Machine-learning estimates, not calculations

Q: What does ML-estimated r²SCAN+rVV10 give for I4/mmm WSi2(101) on Cmcm ZrSi2(021)?
A: The interfacial work of separation is 2.78 J/m2.

Task: estimate the ML-estimated r²SCAN+rVV10 result for Fm-3m KBr(100) on P-3m1 Nd2O2S(0001).
Answer: interfacial work of separation 0.32 J/m2

Q: What does ML-estimated r²SCAN+rVV10 give for a trigonal CaCd2As2(0001)/rhombohedral NiTiO3(0001) stack?
A: The interfacial work of separation is 1.2 J/m2.

Task: estimate the ML-estimated r²SCAN+rVV10 result for a PuBr3-type DyCl3(001)/cubic NaF(100) stack.
Answer: interfacial work of separation 0.14 J/m2

Task: estimate the ML-estimated r²SCAN+rVV10 result for a cubic Cs2PbCl6(110)/tetragonal CuGaS2(110) stack.
Answer: interfacial work of separation 0.4 J/m2

Q: What does ML-estimated r²SCAN+rVV10 give for a tetragonal SrNb4O6(001)/orthorhombic Y3Ge4(001) stack?
A: The interfacial work of separation is 1.38 J/m2.

Q: What does ML-estimated r²SCAN+rVV10 give for a hexagonal Zr3Al3C5(0001)/bcc Na(110) stack?
A: The interfacial work of separation is 1.43 J/m2.

Q: What does ML-estimated r²SCAN+rVV10 give for a cubic HfN(100)/tetragonal NbP(001) stack?
A: The interfacial work of separation is 5.25 J/m2.